Estimated by a model fitted to DFT

crystal  system  functional  pair binding energy ((Sn_Hf–Feᵢ)³⁻ formed from Sn_Hf²⁻ + Feᵢ⁻, isolated defects minus complex) [eV]
monoclinic hafnium oxide  complex of the iron interstitial and a tin-for-hafnium substitution  surrogate HSE06  0.19